Machine-learning estimates, not calculations

Q: What does ML-r2SCAN+rVV10 give for Immm LiC(011) covered by Cmcm Hf₃AlN(001) (remark: this method failed a lab check: work of separation)?
A: The work of separation is 1.73 J/m².

Q: What does ML-r2SCAN+rVV10 give for P6/mmm ScB₂(0001) covered by Fd3̄m LaPt₂(110)?
A: The work of separation is 4.1 J/m².

Q: What does ML-r2SCAN+rVV10 give for P6/mmm YSi₂(101̄1) covered by Fm3̄m Au(110)?
A: The work of separation is 2.24 J/m².

Q: What does ML-r2SCAN+rVV10 give for Fddd TiGe₂(111) covered by P6₃/mmc Ti₃AlC₂(0001)?
A: The work of separation is 3.67 J/m².

Q: What does ML-r2SCAN+rVV10 give for P6₃/mmc Li₃P(0001) covered by R3̄m KErTe₂(0001)?
A: The work of separation is 0.51 J/m².

Task: estimate the ML-r2SCAN+rVV10 result for Pm3̄m MgPd(100) covered by P6₃/mmc Zn(101̄0).
Answer: work of separation 2.82 J/m²

Q: What does ML-r2SCAN+rVV10 give for I4/mmm VNi3(101) on Pm-3m PbTiO3(110) (remark: this method failed a lab check: work of separation)?
A: The work of separation is 2.99 J/m².

Q: What does ML-r2SCAN+rVV10 give for Pmmn Cu₃Sn(001) covered by Pm3̄m LaZn(110)?
A: The work of separation is 2.14 J/m².